Estimates for ideal, clean interfaces

surrogate r2SCAN+rVV10 run on cubic LaRu₂(111) on an orthorhombic SrCaGe(001) substrate (remark: this method failed a lab check: work of separation) finished: work of separation = 1.7 J/m²